# Machine-learning estimates for real and hypothetical materials (not first-principles results)

When a neutral vacancy on the Cd sublattice in Cd8Se7S (F-43m) (cadmium chemical potential at its upper limit) is calculated with ML-r2SCAN, the defect formation energy is 3.69 eV.

When Sr2Ni2RhGe2 (Pmma) is calculated with ML-r2SCAN, the plasma frequency is 2.86 eV.

We ran ML-r2SCAN on Au4SnSe8 (F-43m) (remark: without LO-TO splitting) and found that its top optical phonon is 229 cm-1.

When ML HfSe2 on a HfN(100) electrode is calculated with ML-r2SCAN+rVV10, the unrelaxed work of separation is 1.63 J/m².

When a Nb5Si3/AlN(0001) Schottky contact is calculated with ML-r2SCAN with HSE06 band edges (remark: this method failed a lab check), the electron barrier is 2.47 eV.

When Tb6Ho3Sc2BO18 (C2/m) is calculated with ML-r2SCAN, the electronic permittivity is 3.98.

When HfTa2C3 (P-6) is calculated with ML-r2SCAN, the energy of formation is -0.80 eV/atom.

When a crystalline Ni3Al/a-SiO2 gate stack is calculated with ML-r2SCAN (remark: a learned potential made the glass; this method failed a lab check), the effective work function is 4.55 eV.

When an Al0.5625In0.4375As/Cd0.5Mg0.5S0.4375Se0.5625 heterostructure, strained to AlAs (001) is calculated with ML-HSE06 + spin-orbit coupling (remark: this method failed a lab check), the hole barrier from the first layer into the second is 1.29 eV.

We ran ML-r2SCAN on amorphous Al55Si45 oxynitride with 39% N (remark: a learned potential made the glass) and found that its estimated gap with tail states is 3.34 eV.

When Mn3WO6 (Ia-3) is calculated with ML-r2SCAN+U, the bulk modulus is 149 GPa.

When a two-layer CrI slab is calculated with ML-r2SCAN+rVV10 (remark: this method failed a lab check), the work of separation is 0.249 J/m².

We ran ML-r2SCAN+rVV10 on amorphous Cr-Na-S (36 at.% Na and 27 at.% S, balance Cr) (remark: a learned potential made the glass) and found that its formation energy is -0.47 eV/atom.

When KNbO3/LaAl0.25Sc0.75O3 on K0.5Ag0.5TaO3(001) is calculated with an ML model of a dielectric-dependent hybrid + spin-orbit coupling (remark: this method failed a lab check), the hole barrier from the first layer into the second is 0.04 eV.

When amorphous La52C34H14 at 2.428 g/cm³ is calculated with ML-r2SCAN+rVV10 (remark: a learned potential made the glass), the Young's modulus is 62 GPa.

When Cs2RbGaO3 (C2/m) is calculated with ML-r2SCAN, the energy of formation is -1.70 eV/atom.

We ran ML-r2SCAN on a neutral vacancy on the N sublattice in Ti5Ge2N8 (Cmmm) (nitrogen chemical potential at its upper limit) and found that its defect formation energy is 1.39 eV.

We ran ML-r2SCAN on a FeAl/AlGaN2(10-10) Schottky contact and found that its interface energy is 1.45 J/m².

We ran ML-r2SCAN+rVV10 with HSE06 band edges on a substitutional Zn impurity at the In site in Na3InCr2Se6 (C2/m) (at the chemical potential limit most favorable to the defect) (remark: further charges may be stable) and found that its formation energy with Fermi level in mid gap is 0.10 eV.

When CaCdTe2 (P-421m) is calculated with ML-r2SCAN and r2SCAN+rVV10, the static permittivity is 14.2.

When an AgTaO3/K0.5Na0.5Ta0.5Nb0.5O3 heterostructure, strained to Ba0.5Ca0.5TiO3 (001) is calculated with an ML model of a dielectric-dependent hybrid + spin-orbit coupling (remark: this method failed a lab check), the hole barrier from the first layer into the second is 0.67 eV.

We ran ML-r2SCAN on HfSi9Sn3Os (P3m1) and found that its energy of formation is 0.00 eV/atom.

When Sr8P12Pd21Rh3 (Pnnm) is calculated with ML-r2SCAN, the bulk modulus is 118 GPa.

We ran ML-r2SCAN on BiBO3 (P21/c) and found that its static permittivity is 18.0.